Q: What does ML-r²SCAN+rVV10 with HSE06 band edges give for the In(Al) defect in ordered Ga0.5Al0.5Sb (I-42d) (in the growth limit that most favours this defect) (remark: further charges may be stable)?
A: The energy of defect formation with the Fermi level at the gap centre is 0.07 eV.

Q: What does an ML model of the study of a defect (r²SCAN, against HSE06's band edges) give for the Cu(i) defect in sillenite-type Bi12GeO20 (remark: further charges may be stable)?
A: The formation energy of the defect with the Fermi level at mid-gap, under growth conditions that favour it is 1.34 eV.

Task: estimate the ML-r²SCAN+rVV10 with HSE06 band edges result for the Li(Mg) defect in ordered Mg0.5Cd0.5Te (Cm) (in the growth limit that most favours this defect) (remark: further charges may be stable).
Answer: energy of defect formation with the Fermi level at the gap centre 0.16 eV

Task: estimate the ML model of the study of a defect (r²SCAN+rVV10, against HSE06's band edges) result for the H(i) defect in KLu5S8 (C2/m) (remark: further charges may be stable).
Answer: formation energy of the defect with the Fermi level at mid-gap, under growth conditions that favour it 1.21 eV